1. CaLa₂MoO₆ [P2₁/c, No. 14]: ML-r2SCAN meta-GGA (remark: without LO-TO splitting) maximum zone-center phonon frequency (no LO-TO splitting) 661 cm⁻¹
2. PrCrSeS₆ [I4₁/acd, No. 142]: ML-r2SCAN+U (remark: without LO-TO splitting) maximum zone-center phonon frequency (no LO-TO splitting) 462 cm⁻¹
3. amorphous Ge79Ta14Sr7 oxide: ML-r2SCAN+rVV10 (remark: a learned potential made the glass) Young's modulus (Y) 57 GPa
4. Cs₂TeBr₆ (111)/BaSiO₃ (001) stack: ML-r2SCAN+rVV10 (remark: this method failed a lab check) ideal work of separation (W_sep) 0.30 J m-2